Output of a DFT surrogate for real and hypothetical materials (not first-principles results).

ML-DFT-r2SCAN run on AuBa2PaS6 in P21/c finished: average electron effective mass = 1.81 m0
ML-DFT-r2SCAN run on Lu2NO3P in Pnma finished: average electron effective mass = 1.39 m0
ML-r2SCAN+rVV10 run on BAsP2H5NO5 in C2/c finished: average electron effective mass = 2.00 m0
ML-r2SCAN+U+rVV10 run on Cl6Cs2W in Fm-3m finished: average electron effective mass = 6.1 m0
ML-DFT-r2SCAN run on AcFrH6Ni in P3m1 finished: average electron effective mass = 0.83 m0
ML-r2SCAN+U+rVV10 run on Cl9KW3 in P-31m finished: average electron effective mass = 17.8 m0
ML-r2SCAN+rVV10 run on Br6In2IrNa in P1 finished: average electron effective mass = 1.68 m0
ML-DFT-r2SCAN run on RaCaV2O7 in Pnma finished: average electron effective mass = 6.1 m0
ML-r2SCAN+rVV10 run on C6H2Cl3SeSn in C2/c finished: average electron effective mass = 1.92 m0
ML-r2SCAN+rVV10 run on KRb3AgSn3I11 in Pnma finished: average electron effective mass = 0.53 m0
ML-r2SCAN+U run on F8MgMnZn2 in I-4 finished: average electron effective mass = 0.50 m0
ML-r2SCAN+U run on AsFeHLiO5 in P-1 finished: average electron effective mass = 16.5 m0
ML-DFT-r2SCAN run on F6MgZn2 in P-31m finished: average electron effective mass = 0.49 m0
ML-DFT-r2SCAN run on GaO3Sc in R-3 finished: average electron effective mass = 1.93 m0
ML-DFT-r2SCAN run on Nb2O7Th in P3m1 finished: average electron effective mass = 1.94 m0
ML-r2SCAN+rVV10 run on Bi3S5 in P21/m finished: average electron effective mass = 0.48 m0